Machine-learning estimates, not calculations

Crystal & Method & Work of separation [J/m²] \\
\hline
CsCl-type LiTl(111) on a monoclinic Pt$_{3}$Si(11$\bar{1}$) substrate & ML-r2SCAN+rVV10 & 2.34 \\
half-Heusler YPtSb(110) on a monoclinic TiS$_{3}$(10$\bar{1}$) substrate & ML-r2SCAN+rVV10 & 1.24 \\
Pm-3m Ti3AlN(100) on I4/mcm Zr2Ni(211) & ML-r2SCAN+rVV10 & 3.43 \\
P63/mmc Zr(0001) on Im-3m K(100) & ML-r2SCAN+rVV10 & 0.91 \\
monoclinic TaSe$_{3}$(001) on a β-MoTe$_{2}$(001) substrate & ML-r2SCAN+rVV10 & 0.32 \\
tetragonal Sr$_{3}$Ti$_{2}$O$_{7}$(001) on a rosiaite-type PbSb$_{2}$O$_{6}$(10$\bar{1}$2) substrate & ML-r2SCAN+rVV10 & 1.26 \\
D03 Fe$_{3}$Al(100) on a fcc Pt(110) substrate & ML-r2SCAN+rVV10 & 5.48 \\
tetragonal TiAl$_{3}$(112) on a L12 ScRh$_{3}$(110) substrate & ML-r2SCAN+rVV10 & 4.62 \\